Surrogate-model predictions

According to ML-predicted r²SCAN+rVV10, Ti2AlC(0001) on top of Cu2GeSe3(010) (remark: this method failed a lab check: work of separation) has a work per unit area to separate the interface into two free surfaces of 3.45 J/m^2.
At the ML-predicted r²SCAN+rVV10 level, Pd3S(001) on top of Cs(100) shows a work per unit area to separate the interface into two free surfaces of 1.36 J/m^2.
According to ML-predicted r²SCAN+rVV10, K3AuO(110) on top of RuSb2(110) has a work per unit area to separate the interface into two free surfaces of 0.86 J/m^2.
According to ML-predicted r²SCAN+rVV10, Li2Te(111) on top of TiO2(112) [I41/amd] has a work per unit area to separate the interface into two free surfaces of 0.53 J/m^2.
At the ML-predicted r²SCAN+rVV10 level, MgPd(100) on top of NiMnSb(110) shows a work per unit area to separate the interface into two free surfaces of 2.61 J/m^2.
At the ML-predicted r²SCAN+rVV10 level, SrSnO3(001) on top of cubic GaN(110) shows a work per unit area to separate the interface into two free surfaces of 2.27 J/m^2.
At the ML-predicted r²SCAN+rVV10 level, the ZrO2(210) (polar orthorhombic hafnia structure)/Ce(111) interface (remark: this method failed a lab check: a work of adhesion's change between two substrates) shows a reversible work per unit area to separate the interface into two free surfaces of 1.82 J/m^2.
At the ML-predicted r²SCAN+rVV10 level, AgGaS2(101) on top of MgBr2(0001) shows a work per unit area to separate the interface into two free surfaces of 0.19 J/m^2.
According to ML-predicted r²SCAN+rVV10, Ti3O(0001) on top of TbTe(100) has a work per unit area to separate the interface into two free surfaces of 2.18 J/m^2.
According to ML-predicted r²SCAN+rVV10, HoHg(110) on top of ScPdSb(110) (remark: this method failed a lab check: work of separation) has a work per unit area to separate the interface into two free surfaces of 2.15 J/m^2.
According to ML-predicted r²SCAN+rVV10, ScAuSn(110) on top of CuInS2(110) has a work per unit area to separate the interface into two free surfaces of 1.39 J/m^2.
According to ML-predicted r²SCAN+rVV10, the YB2(10−11) (aluminium diboride structure)/Rh(111) interface (remark: this method has passed no lab check, and failed one on pairs that react) has a reversible work per unit area to separate the interface into two free surfaces of 4.25 J/m^2.
At the ML-predicted r²SCAN+rVV10 level, TiGa3(112) on top of TaB2(10-11) shows a work per unit area to separate the interface into two free surfaces of 2.45 J/m^2.
At the ML-predicted r²SCAN+rVV10 level, Ge2Sb2Te5(0001) on top of SnS2(0001) shows a work per unit area to separate the interface into two free surfaces of 0.25 J/m^2.
According to ML-predicted r²SCAN+rVV10, P63/m Nb3Se4(11-20) on I4/m Nb5Se4(110) has a work per unit area to separate the interface into two free surfaces of 0.59 J/m^2.
According to ML-predicted r²SCAN+rVV10, Cmcm BaZnOS(110) on Cc Cu2SnS3(010) has a work per unit area to separate the interface into two free surfaces of 1.02 J/m^2.
At the ML-predicted r²SCAN+rVV10 level, Ni(111) on top of TaAs(001) shows a work per unit area to separate the interface into two free surfaces of 4.94 J/m^2.
At the ML-predicted r²SCAN+rVV10 level, Ag2F(10-10) on top of NiO(100) (remark: this method failed a lab check: work of separation) shows a work per unit area to separate the interface into two free surfaces of 1.71 J/m^2.
According to ML-predicted r²SCAN+rVV10, Pm-3m TiRu(100) on Fd-3m LiGa(111) has a work per unit area to separate the interface into two free surfaces of 2.87 J/m^2.
At the ML-predicted r²SCAN+rVV10 level, SrCO3(100) on top of InF3(01-12) shows a work per unit area to separate the interface into two free surfaces of 1.06 J/m^2.
At the ML-predicted r²SCAN+rVV10 level, ZnSe(110) on top of ZnF2(110) shows a work per unit area to separate the interface into two free surfaces of 0.32 J/m^2.
According to ML-predicted r²SCAN+rVV10, P6422 TaSi2(10-10) on Im-3m Na(110) has a work per unit area to separate the interface into two free surfaces of 1.31 J/m^2.
According to ML-predicted r²SCAN+rVV10, Pnma SrNbO3(010) on Cmc21 Bi2SiO5(110) (remark: this method failed a lab check: work of separation) has a work per unit area to separate the interface into two free surfaces of 1.93 J/m^2.
According to ML-predicted r²SCAN+rVV10, ScNiBi(100) on top of BiOBr(001) has a work per unit area to separate the interface into two free surfaces of 0.61 J/m^2.
According to ML-predicted r²SCAN+rVV10, the Sr-terminated SrZrO3(010) (orthorhombic perovskite structure)/Cu3Au(111) interface (remark: this method failed a lab check: a work of adhesion's change between two substrates) has a reversible work per unit area to separate the interface into two free surfaces of 0.95 J/m^2.
According to ML-predicted r²SCAN+rVV10, V(100) on top of CuSe2(001) has a work per unit area to separate the interface into two free surfaces of 4.25 J/m^2.
According to ML-predicted r²SCAN+rVV10, TiRe(100) on top of PtO2(110) (remark: this method failed a lab check: work of separation) has a work per unit area to separate the interface into two free surfaces of 5.96 J/m^2.
According to ML-predicted r²SCAN+rVV10, Im-3m Nb(100) on P63/mmc Mg(0001) has a work per unit area to separate the interface into two free surfaces of 2.3 J/m^2.
At the ML-predicted r²SCAN+rVV10 level, P63/mmc Nb2GaC(10-10) on Amm2 La4O4Se3(110) (remark: this method failed a lab check: work of separation) shows a work per unit area to separate the interface into two free surfaces of 1.47 J/m^2.
At the ML-predicted r²SCAN+rVV10 level, WP2(021) on top of TaC(100) shows a work per unit area to separate the interface into two free surfaces of 1.48 J/m^2.
At the ML-predicted r²SCAN+rVV10 level, GeS2(001) on top of Ba2ZnSb2(110) shows a work per unit area to separate the interface into two free surfaces of 0.52 J/m^2.
At the ML-predicted r²SCAN+rVV10 level, P6/mmm ThNi2(0001) on P63/mmc Ti2InN(0001) shows a work per unit area to separate the interface into two free surfaces of 4.86 J/m^2.